A fitted model's guesses for materials that may not exist.

Crystal & Space group & System & Theory & Remark & Result \\
\hline
LiHgSe & C2/m & - & ML-r²SCAN+rVV10 & - & mean electron mass 0.33 electron masses \\
Y2Co2Si2C & C2/m & - & ML-r²SCAN & - & energy of formation -0.68 eV per atom \\
tugarinovite-type MoO$_{2}$(100)/Ta(110) interface & - & - & ML-r²SCAN+rVV10 & this method failed a lab check & work of separation 3.28 J/m² \\
Ti3SnO8 & Immm & Al on Ti's site & an ML model of the study of a defect (r²SCAN, against HSE06's band edges) & further charges may be stable & defect's formation energy in mid-gap, under the growth that favours it 0.34 eV \\
NbGe$_{2}$/F-terminated diamond(110) interface & - & - & ML-r²SCAN & - & interface energy -3.04 J/m² \\
amorphous SiO$_{2}$–HfO$_{2}$ dielectric stack incorporating a layer of W–Hg–O with cation fractions of 75% W and 25% Hg & - & - & ML-r²SCAN & a learned potential made the glass; this method failed a lab check; the HfO2 is largely crystalline & threshold shift -0.538 V \\
amorphous zinc hafnium oxide (Zn$_{0.76}$Hf$_{0.24}$O$_{1.24}$) & - & - & ML-r²SCAN+rVV10 & a learned potential made the glass & Young's modulus 101 GPa \\
interface of BaZr$_{x}$Ge$_{1-x}$O$_{3}$ (x = 0.25) with SrSnO$_{3}$ (substrate: SrTiO$_{3}$(001)) & - & - & an ML model of a dielectric-dependent hybrid + SOC & this method failed a lab check & hole barrier from the first layer into the second 0.70 eV \\
InNb$_{2}$Te & No. 12 & - & ML-r²SCAN+rVV10 & - & plasma frequency 3.12 eV \\
Ag$_{4}$Y & No. 127 & - & ML-r²SCAN & - & mean linear thermal expansion at 300 K 18.0 ppm/K \\
Al$_{3}$C$_{5}$Ni$_{3}$ & No. 194 & (Al_Ni + Ni_Al) defect complex, charge: 0 & ML-r²SCAN & - & energy to exchange two nearby atoms 1.78 eV \\
Mg$_{2}$PdPt$_{5}$ & No. 38 & - & ML-r²SCAN & - & energy of formation -0.58 eV per atom \\
a-C-B (4 at.% B, balance C, mass density 2.987 g cm⁻³) & - & - & ML-r²SCAN+rVV10 & a learned potential made the glass & formation energy 0.57 eV/atom \\
HgSi$_{2}$ & No. 62 & - & ML-r²SCAN & - & energy of formation 0.23 eV per atom \\
TaN-terminated ε-Fe2N-type Ta$_{2}$N(10$\bar{1}$1)/W(110) interface & - & - & ML-r²SCAN+rVV10 & this method failed a lab check & work of separation 3.93 J/m² \\
Fe5InRh2 & I4/mcm & - & ML-r²SCAN & - & energy of formation -0.05 eV per atom \\
CoAl(111) on a SrF$_{2}$(111) substrate & - & - & ML-r²SCAN+rVV10 with HSE06 band edges & this method failed a lab check & electron barrier 2.37 eV \\
amorphous La0.8Y0.2O1.5 on GaN & - & - & ML-r²SCAN with hybrid band edges & a learned potential made the glass; this method failed a lab check & electron barrier 1.65 eV \\
PmCu2Se2S2Cl5 & P1 & at 300 K & ML-r²SCAN+rVV10 & - & isotopically pure lattice thermal conductivity 0.73 W/(m K) \\
CNb$_{2}$Se$_{2}$ & No. 165 & - & ML-r²SCAN, quasi-harmonic to first order & - & mean linear thermal expansion at 300 K by r2SCAN 9.8 10⁻⁶/K \\
C16H8F6O2 & P21/c & - & ML-HSE & - & predicted band gap 3.72 eV \\
Br$_{4}$Ca$_{2}$GaP & No. 82 & (1 2 1) slab & ML-r²SCAN & - & ionization potential 5.68 eV \\
interface of Zn$_{x}$Cd$_{1-x}$Se (x = 0.1875) with Hg$_{0.0625}$Mg$_{0.9375}$S$_{0.5625}$Te$_{0.4375}$ (substrate: AlP(001)) & - & - & ML-HSE06 + SOC & this method failed a lab check & hole barrier from the first layer into the second -0.14 eV \\
interface of Zn$_{0.6875}$Cd$_{0.3125}$S$_{0.125}$Se$_{0.875}$ with AlP (substrate: Al$_{0.75}$Ga$_{0.25}$As(001)) & - & - & ML-HSE06 + SOC & this method failed a lab check & electron barrier from the first layer into the second 0.00 eV \\